Estimates for ideal, clean interfaces

surrogate r²SCAN+rVV10 run on palladium silicide (0001)/indium(001) stack finished: work of separation = 2.2 J/m²
surrogate r²SCAN+rVV10 run on PdHg(101)/hafnium disulfide (0001) stack (remark: this method failed a lab check: work of separation) finished: work of separation = 0.64 J/m²
surrogate r²SCAN+rVV10 run on P42/mnm RuO2(101) on Pnma Cr3C(001) finished: work of separation = 5.2 J/m²
surrogate r²SCAN+rVV10 run on P6/mmm NbAu2(10-10) on Fm-3m PtSn2(110) finished: work of separation = 2.85 J/m²
surrogate r²SCAN+rVV10 run on HfW2(100)/BaMg2P2(0001) stack (remark: this method failed a lab check: work of separation) finished: work of separation = 2.75 J/m²
surrogate r²SCAN+rVV10 run on zirconium(0001) bonded to rutile-structured silica(100) (remark: this method failed a lab check: a work of adhesion's change between two substrates) finished: work of separation = 1.51 J/m²
surrogate r²SCAN+rVV10 run on osmium diantimonide (110)/Ca3PN(100) stack finished: work of separation = 1.54 J/m²
surrogate r²SCAN+rVV10 run on magnesium(0001)/niobium(100) stack finished: work of separation = 2.26 J/m²
surrogate r²SCAN+rVV10 run on hexagonal carbon(0001)/c-BN(111)A stack (remark: this method failed a lab check: work of separation) finished: work of separation = 0.49 J/m²
surrogate r²SCAN+rVV10 run on magnesium aluminate (110)/barium magnesium fluoride (010) stack finished: work of separation = 1 J/m²
surrogate r²SCAN+rVV10 run on niobium carbide (100)/titanium disilicide (111) (Fddd) stack finished: work of separation = 1.53 J/m²
surrogate r²SCAN+rVV10 run on AlInAs2(001) [zincblende (100)]/InGaP2(100) [zincblende (110)] stack finished: work of separation = 0.91 J/m²
surrogate r²SCAN+rVV10 run on Pm-3m LaCd(100) on I41/amd ScPO4(110) (remark: this method failed a lab check: work of separation) finished: work of separation = 1.18 J/m²
surrogate r²SCAN+rVV10 run on K2HgO2(001)/scandium disilicate (110) stack finished: work of separation = 0.33 J/m²
surrogate r²SCAN+rVV10 run on Nb2AlC(0001)/palladium monogermanide (111) stack finished: work of separation = 4.04 J/m²
surrogate r²SCAN+rVV10 run on zirconium monogermanide (001)/PtTe(0001) stack finished: work of separation = 1.37 J/m²